At the ML-r²SCAN level, copper cadmium germanium selenide (Pc, #7) shows a shear elastic modulus of 24.5 GPa.